{"compound": "BaAgSb(0001) [P63/mmc]/CsO(010) [Immm] heterostructure", "method": "ML-r²SCAN+rVV10 with HSE06 band edges", "valence band offset of BaAgSb with respect to CsO [eV]": 2.4}